Estimates for ideal, clean interfaces

We ran ML-predicted r²SCAN+rVV10 on ZnSe₂(100) grown on SrTiO₃(100) and found that its work of separation is 0.48 J/m².
When AcOCl(001) grown on BaBiO₃(010) is calculated with ML-predicted r²SCAN+rVV10, the work of separation is 1 J/m².
We ran ML-predicted r²SCAN+rVV10 on Ta₂C(011̄1) grown on FeAl₆(001) and found that its work of separation is 3.12 J/m².
We ran ML-predicted r²SCAN+rVV10 on FePt(100) grown on Si₃Ge(110) [diamond structure (100)] (remark: this method failed a lab check: work of separation) and found that its work of separation is 3.47 J/m².
We ran ML-predicted r²SCAN+rVV10 on the Mo-terminated A15-type Mo₃Si(110)–Cd(0001) interface (remark: this method has passed no lab check, and failed one on pairs that react) and found that its work of separation is 2.7 J/m².
We ran ML-predicted r²SCAN+rVV10 on fcc Co(110) grown on Pt₂Ge(101̄1) and found that its work of separation is 3.57 J/m².
When LaRu₂(100) grown on BaZnO₂(011̄2) is calculated with ML-predicted r²SCAN+rVV10 (remark: this method failed a lab check: work of separation), the work of separation is 1.65 J/m².
We ran ML-predicted r²SCAN+rVV10 on Cmcm YSi(010) on Pnma PtSi(011) and found that its work of separation is 2.33 J/m².
We ran ML-predicted r²SCAN+rVV10 on BaCu₂O₂(100) grown on YTaO₄(001) and found that its work of separation is 1.14 J/m².
When MgGeAs₂(100) grown on monoclinic Ga₂O₃(100) is calculated with ML-predicted r²SCAN+rVV10, the work of separation is 0.55 J/m².
When Cu(111) grown on tetragonal MoO₂(101) is calculated with ML-predicted r²SCAN+rVV10, the work of separation is 1.7 J/m².
When CoPt(001) grown on Cu₂ZnSnS₄(100) is calculated with ML-predicted r²SCAN+rVV10 (remark: this method failed a lab check: work of separation), the work of separation is 2.74 J/m².
When ScPt₃(110) grown on GaP(100) is calculated with ML-predicted r²SCAN+rVV10 (remark: this method failed a lab check: work of separation), the work of separation is 3.59 J/m².
We ran ML-predicted r²SCAN+rVV10 on AuSn(101̄1) grown on MnO(100) (remark: this method failed a lab check: work of separation) and found that its work of separation is 1.02 J/m².
We ran ML-predicted r²SCAN+rVV10 on P4/mbm Mo3B2(110) on Pnnm RuAs2(001) (remark: this method failed a lab check: work of separation) and found that its work of separation is 3.7 J/m².
When Na(111) grown on hexagonal NbN(101̄1) is calculated with ML-predicted r²SCAN+rVV10, the work of separation is 1.19 J/m².